Neural-network predictions for materials that may not exist.

orthorhombic aluminum rhodium oxide (AlRhO3) in No. 62, (100) facet | ML-DFT (r2SCAN) | estimated gap at face 0.66 eV
tetragonal calcium indium molybdenum oxide (CaInMo2O8) in No. 82, (100) facet | ML-r2SCAN+U | estimated gap at face 0.76 eV
monoclinic rubidium potassium gold phosphide (RbKAuP) in No. 11, (001) facet | ML-DFT (r2SCAN) | estimated gap at face 0.68 eV
tetragonal magnesium cadmium tin sulfide (Mg2CdSnS4) in No. 121, (102) facet | ML-DFT (r2SCAN) | estimated gap at face 1.42 eV
YNbO4 in Cmcm, (112) surface | ML-DFT (r2SCAN) | estimated gap at face 3.58 eV
tetragonal silver calcium aluminum telluride (AgCa2AlTe4) in No. 121, (102) facet | ML-r2SCAN+rVV10 | estimated gap at face 1.82 eV
Sr3GeO in Pnma, (100) surface | ML-DFT (r2SCAN) | estimated gap at face 0.10 eV
triclinic strontium molybdenum oxide (SrMo2O7) in No. 1, (112) facet | ML-DFT (r2SCAN) | estimated gap at face 2.65 eV
monoclinic lead aluminate (PbAl2O4) in No. 11, (101) facet | ML-DFT (r2SCAN) | estimated gap at face 3.18 eV
monoclinic Ca6As3P(010) slab in No. 14 | ML-r2SCAN+rVV10 | estimated gap at face 1.29 eV
tetragonal samarium yttrium vanadium oxide (SmYV2O8) in No. 119, (100) facet | ML-DFT (r2SCAN) (remark: 4f levels left out) | estimated gap at face 2.94 eV
Mg4CdSe5 in I-4m2, (100) surface | ML-DFT (r2SCAN) | estimated gap at face 2.56 eV